This document contains no calculations or measurements, only machine-learned estimates of what each named method would give. Some random noise has been added.

The pair binding energy that ML-estimated HSE06 assigns to the nearest-neighbour pair of a single Ca atom replacing B and substitutional Ge on the B site in cubic BN (remark: all defects neutral) is 3.4 eV.
The value we adopt for the ML-estimated HSE06 pair binding energy of Sr occupying one In site and the O_P substitutional defect in adjacent positions in the zinc-blende InP lattice (remark: all defects neutral) is 2.2 eV.
The ML-estimated r2SCAN number for the minimum segregation energy (interface minus semiconductor interior, at the most favourable site) of one Pt atom in an interstitial position at the Si(110) face beneath a layer of NiSi2 (fluorite type) (remark: an idealized interface) is about -1.3 eV.
In ML-estimated HSE06, the neutral-pair binding energy (positive when the pair is more stable than its separate neutral parts) associated with the 1NN complex of substitutional Sr on the Hf site with Bi occupying one O site in polar orthorhombic HfO2 is 3.1 eV.
Based on ML-estimated r2SCAN, the segregation energy per atom (most stable interface position minus a position inside the semiconductor) for H at an interstitial site at the buried interface of Zr5Ge3 (Mn5Si3 type)-covered Si(001) (remark: an idealized interface) is estimated at -1.4 eV.
We report the ML-estimated r2SCAN+rVV10 relaxed work of adhesion for In(101)/lithium niobate-type LiNbO3(11-20) with an amount of P equivalent to 3/4 ML between film and substrate (remark: this method failed a lab check: a work of adhesion's change between two substrates) as 0.7 J/m².
Property: work of adhesion (energy per area to part the interface into relaxed surfaces, leaving the impurity where the energy is lower); system: an interface holding an amount of Cl equivalent to 0.92 ML between Au(111) and ζ-Fe2N-type W2C(111) (remark: not checked against measurements); ML-estimated r2SCAN value: 0.1 J/m².
When a complex of one Na atom in an interstitial position and the In_Sn substitutional defect at nearest-neighbour separation in rutile SnO2 is treated with ML-estimated HSE06, the pairing energy (isolated neutral defects minus neutral pair, positive if bound) is about 3.43 eV.
